Crystal, Symmetry, Theory, Reflectivity at the bottom of the spectral dip [%]
tetragonal Sc2Zr2BiAs, I4mm, ML-r²SCAN, 38.2
monoclinic Sc2Ti2NbSi, P2/m, ML-r²SCAN, 47.9
tetragonal Sr2EuNi2As4, I4/mmm, ML-r²SCAN, 31.3
orthorhombic HfTa2Pt, Immm, ML-r²SCAN, 52.0
cubic Pb15BiSe16, Im-3m, ML-r2SCAN+rVV10, 49.3
trigonal Zn3Ga2N, P-3m1, ML-r²SCAN, 57.8
orthorhombic Sr6Cu5Pt, Immm, ML-r²SCAN, 38.7
hexagonal Nb4InFe2Ag2Ge7, P6_3/mmc, ML-r²SCAN, 48.6
tetragonal Fe14Co27Ni3, P4/mmm, ML-r²SCAN, 52.9
tetragonal YbPdSn, P4/n, ML-r²SCAN, 42.2
tetragonal Ba8Ga2Ir2IN4, P4/mmm, ML-r2SCAN+rVV10, 25.8
cubic FeCoIrPd, F-43m, ML-r²SCAN, 60.1